Surrogate-model predictions

Compound; Theory; Remark; W_sep [J/m2]
Fm-3m ZrC(100) on I4/mmm Ba3In2O6(001); ML-predicted r2SCAN+rVV10; this method failed a lab check: work of separation; 0.96
TiSb2(101) on top of PdGe(101); ML-predicted r2SCAN+rVV10; -; 1.72
Fm-3m K2Te(110) on P42/mnm CoF2(100); ML-predicted r2SCAN+rVV10; -; 0.74
R-3m Sb(0001) on C2/m CoGe(100); ML-predicted r2SCAN+rVV10; -; 1.12
SrPd5(10-10) on top of LiZn(100); ML-predicted r2SCAN+rVV10; -; 3.32
CuZn(110) on a W2C(101) substrate; ML-predicted r2SCAN+rVV10; this method has passed no lab check, and failed one on pairs that react; 3.05
SrCaSi(100) on top of RuP2(001); ML-predicted r2SCAN+rVV10; -; 2
PaAs2(001) on top of PdCoO2(01-15); ML-predicted r2SCAN+rVV10; -; 2.69
FeNi3(111) on top of GeS(100); ML-predicted r2SCAN+rVV10; this method failed a lab check: work of separation; 1.64
YRh2(111) on top of LaZn(100); ML-predicted r2SCAN+rVV10; -; 3.29
Ni5Ge3(100) on top of CuBS2(103); ML-predicted r2SCAN+rVV10; this method failed a lab check: work of separation; 1.66
P63/mmc Ti2InN(0001) on I4/mcm Zr2Si(211); ML-predicted r2SCAN+rVV10; -; 3.98